ML-r2SCAN with HSE06 band edges predicts that YIn on top of germanium(111) (remark: this method failed a lab check) has an E$_{c}$ − E$_{F}$ at the interface of 0.42 eV.
ML-r2SCAN with HSE06 band edges predicts that ruthenium on top of SiGe(100) (remark: this method failed a lab check) has an E$_{c}$ − E$_{F}$ at the interface of 0.71 eV.
ML-r2SCAN with HSE06 band edges predicts that LaRu$_{2}$ on top of O-terminated diamond(100) (remark: this method failed a lab check) has an E$_{c}$ − E$_{F}$ at the interface of 3.88 eV.
ML-r2SCAN with HSE06 band edges predicts that ZrRu on top of 3C-SiC(100) (remark: this method failed a lab check) has an E$_{c}$ − E$_{F}$ at the interface of 0.43 eV.